Machine-learning estimates, not calculations

{"formula": "4H-SiC", "case": "S incorporated on the Si sublattice complexed with an interstitial Co atom", "xc": "surrogate HSE06", "remark": "shallow levels aren't counted", "(0/-1) CTL below the CBM [eV]": 0.15}
{"formula": "quartz-type GeO2", "case": "C incorporated on the O sublattice complexed with Ta incorporated on the Ge sublattice", "xc": "estimated HSE06", "remark": "shallow levels aren't counted", "(+3/+2) CTL above the VBM [eV]": 1.61}
{"formula": "m-HfO2", "case": "Cu incorporated on the Hf sublattice complexed with an interstitial Li atom", "xc": "surrogate HSE06", "remark": "shallow levels aren't counted", "(+1/0) CTL above the VBM [eV]": 0.61}
{"formula": "Al2O3", "sg": "R-3c", "case": "Nb migration by the vacancy mechanism, corundum, on Al's site, paired with a vacancy of Al, charge -2", "xc": "surrogate r2SCAN", "migration barrier [eV]": 2.67}
{"formula": "rutile (TiO2)", "case": "Ge incorporated on the Ti sublattice complexed with an interstitial Cu atom", "xc": "surrogate HSE06", "association energy (> 0 is attractive) for (Ge(Ti)-Cu(i))^0 formed from Ge(Ti)^0 + Cu(i)^0 [eV]": 0.08}
{"formula": "Si", "case": "substitutional Pd impurity complexed with an interstitial vanadium atom", "xc": "ML-estimated HSE06", "remark": "shallow levels aren't counted", "(+2/+1) CTL above the VBM [eV]": 0.04}
{"formula": "InGaZnO4", "sg": "P2/m", "case": "Mg on Ga's site next to interstitial F, an ordered alloy", "xc": "ML-estimated HSE06", "remark": "shallow levels aren't counted", "(-1/-2) CTL above the VBM [eV]": 1.45}
{"formula": "h-BN", "sg": "P63/mmc", "case": "P on B's site next to interstitial H", "xc": "ML-estimated HSE06", "association energy (> 0 is attractive) for neutral pair from neutral constituents [eV]": 3.34}